Crystal & Space group & Case & Theory & Remark & Result \\
\hline
Hf$_2$Ta$_4$W$_7$ & R-3m & - & ML-r²SCAN & - & predicted electronic band gap 0.00 eV \\
LiYCd2Te4 & P3m1 & - & ML-HSE & - & predicted electronic band gap 1.90 eV \\
ZrMo2O8 & C2/m & - & ML-r2SCAN+rVV10 & without LO-TO splitting & ω$_{max}$(Γ) 997 cm-1 \\
P63mc ZnO(10-10) on P-4m2 CdZnTe2(100) [zincblende (110)] & - & - & ML-r2SCAN+rVV10 & this method failed a lab check & W$_{sep}$ 0.66 J m⁻² \\
SbO$_2$ & C2/c & - & ML-r2SCAN, quasi-harmonic to first order & - & direction-averaged linear expansion coefficient α$_L$(300 K) computed with the r2SCAN functional 6.8 ×10⁻⁶ K⁻¹ \\
MnMo$_4$Se$_8$ & F-43m & neutral vacant Mn site, Mn-rich & ML-r²SCAN & - & formation energy 1.84 eV \\
K on a c-BN (110) substrate & - & - & ML-r²SCAN & - & interface energy 3.01 J m⁻² \\
amorphous As23Te49Se28 & - & - & ML-r2SCAN+D3 & a learned potential made the glass & E$_{form}$ 0.08 eV atom⁻¹ \\
Nb3Y on amorphous HfO2 with 7 O/nm² between them & - & - & ML-r²SCAN & a learned potential made the glass; this method failed a lab check & EWF 3.44 eV \\
β-Al1.5Ga0.5O3/β-Ga2O3 on β-Al0.25Ga1.75O3(001) & - & - & an ML model of a dielectric-dependent hybrid + SOC & this method failed a lab check & valence band offset ΔE$_v$ (positive if lower in β-Ga$_2$O$_3$) -0.26 eV \\
Ta$_4$Ti$_2$ZnCu$_3$Au$_2$ & R-3 & - & ML-r²SCAN & - & plasma energy ħω_p 2.64 eV \\
Ni(ClO$_3$)$_2$ & P3 & - & ML-r2SCAN+U & - & elastic shear modulus 14.9 GPa \\